Machine-learned estimates follow: all values approximate what the named method would give, and none is a calculation or measurement. Some random noise has been added.

The association energy (energy released on pairing, with all species neutral) obtained with ML-HSE06 for Ca substituting for Mo as a nearest neighbour of a single Sb atom replacing S in monolayer MoS2 is 0.2 eV.
The ML-HSE06 functional places the pair binding energy (energy of the isolated neutral defects minus that of the neutral pair) for the nearest-neighbour configuration of Sc substituting for Ce and the Cl-on-O substitution in fluorite CeO2 at about 1.9 eV.
The table lists the ML-HSE06 neutral binding energy (referenced to the two isolated neutral defects, positive if pairing is favoured) for the Pd-on-Ti substitution adjacent to In occupying one Ti site in SrTiO3 (I4/mcm) as 0.7 eV.
Q: What is the ML-HSE06 binding energy (separated minus paired, all defects neutral) for crystalline InGaZnO4, with Ga and Zn ordered in rows with an extra N atom between lattice sites sitting right next to interstitial S? A: 3.5 eV.
ML-HSE06 puts the neutral binding energy (referenced to the two isolated neutral defects, positive if pairing is favoured) for vanadium at an interstitial site in the first coordination shell of the Re-on-Hf substitution in hafnon, HfSiO4 at 6.9 eV.
